Compound; Symmetry; Method; Electron density of states mass [m_e]
orthorhombic Rb₁₂Y₃ScSb₂As₆; Cmce; ML-r²SCAN+rVV10; 0.77
hexagonal CsGeSb; P6₃mc; ML-r²SCAN+rVV10; 0.50
Rb4Zn4IBr3Cl8; P21/m; ML-r²SCAN+rVV10; 0.43
monoclinic C₈H₁₆Ag₂N₈Zn; C2/m; ML-r²SCAN+rVV10; 1.90
cubic Ba₆GeO₈; Fm-3m; ML-r²SCAN; 0.42
monoclinic Rb₂LiNpO₄; C2/m; ML-r²SCAN; 11.6
monoclinic C₁₄H₉CuNO₅; P2₁; ML-r²SCAN+rVV10; 15.0
monoclinic Ba₃Si₄P₆; P2₁/m; ML-r²SCAN; 0.62